Machine-learning estimates, not calculations

Calculations on substitutional Br on the Te site neighboring substitutional Hf on the Cd site in sphalerite-type cadmium telluride with ML-hybrid DFT (HSE06) (remark: shallow levels aren't counted) yield an ε(3+/1+) − Ev of 1 eV.
With estimated hybrid DFT (HSE06), we obtain for a substitutional Ag atom neighboring a substitutional Pt atom in C (carbon) [Fd-3m, cubic] (remark: shallow levels aren't counted) an ε(1−/2−) − Ev of 4.24 eV.
With estimated hybrid DFT (HSE06), we obtain for substitutional Na on the Hf site neighboring Ni in an interstitial position in monoclinic hafnium oxide [P2_1/c, monoclinic] (remark: shallow levels aren't counted) an ε(2+/1+) − Ev of 0.9 eV.
With ML-predicted hybrid DFT (HSE06), we obtain for substitutional Na on the B site neighboring substitutional Sn on the B site in h-boron nitride (remark: shallow levels aren't counted) an ε(1−/2−) − Ev of 5.05 eV.
Calculations on substitutional Sr on the Al site neighboring Mn in an interstitial position in 2H-aluminum nitride with ML-estimated hybrid DFT (HSE06) (remark: shallow levels aren't counted) yield an ε(3+/2+) − Ev of 0.56 eV.
Calculations on substitutional Zn on the Ti site neighboring substitutional Zr on the Ti site in rutile (titanium dioxide) with ML-estimated hybrid DFT (HSE06) (remark: shallow levels aren't counted) yield an ε(0/2−) − Ev of 0.63 eV.
Calculations on substitutional C on the O site neighboring substitutional Li on the Zr site in monoclinic zirconia with ML-predicted hybrid DFT (HSE06) (remark: shallow levels aren't counted) yield an ε(1−/2−) − Ev of 3.97 eV.
With surrogate hybrid DFT (HSE06), we obtain for Be on Si's site next to Sb on C's site in 4H-SiC [P63mc] (remark: shallow levels aren't counted) an ε(0/1−) − Ev of 1.35 eV.